Surrogate-model predictions

surrogate r2SCAN+rVV10 gives Fm-3m PmPo(100) on F-43m ScPdSb(110) (remark: this method failed a lab check: work of separation) a work of separation of 1.33 J/m². surrogate r2SCAN+rVV10 gives cubic Th(100) on a hexagonal Ti3Al(0001) substrate a work of separation of 2.98 J/m². surrogate r2SCAN+rVV10 gives Pnma Ir3Si4(100) on P4/mmm MnPt(110) a work of separation of 3.45 J/m². surrogate r2SCAN+rVV10 predicts that Fm-3m Ni(100) on F-43m GaP(110) (remark: this method failed a lab check: work of separation) has a work of separation of 3.05 J/m². surrogate r2SCAN+rVV10 predicts that Pm-3m SrTl(100) on I-43d Y2C3(100) has a work of separation of 1.71 J/m². surrogate r2SCAN+rVV10 predicts that cubic Co2MnGa(111) on a cubic GaAs(111)A substrate (remark: this method failed a lab check: work of separation) has a work of separation of 2.77 J/m². surrogate r2SCAN+rVV10 gives tetragonal MnPd(001) on a hexagonal CdBr2(0001) [4H polytype] substrate (remark: this method failed a lab check: work of separation) a work of separation of 0.71 J/m². surrogate r2SCAN+rVV10 gives I-4 Cu2ZnSnS4(001) on Pnma Ba3GeO(010) a work of separation of 1.81 J/m². surrogate r2SCAN+rVV10 predicts that Pmna PdP2O6(010) on F-43m ZnTe(110) has a work of separation of 0.42 J/m². surrogate r2SCAN+rVV10 gives tetragonal SrBr2(100) on a rhombohedral InSe(0001) substrate a work of separation of 0.26 J/m². surrogate r2SCAN+rVV10 gives orthorhombic TiSi(110) on a cubic LuRh2(100) substrate a work of separation of 3.65 J/m². surrogate r2SCAN+rVV10 predicts that hexagonal Mo2GaC(0001) on a tetragonal MgSiAs2(100) substrate (remark: this method failed a lab check: work of separation) has a work of separation of 3.35 J/m².